KY2CuS4 (Cmcm) | ML-r2SCAN meta-GGA | electronic permittivity 5.79
Ba2Nb2O7 (Cmcm) | ML-r2SCANh | electronic permittivity 4.33
Ca2FeAl2Si3O13 (P21/m) | ML-HSE06 hybrid DFT | electronic permittivity 3.41
AgF6C4O4 (P21/m) | ML-HSE06 hybrid DFT | electronic permittivity 2.49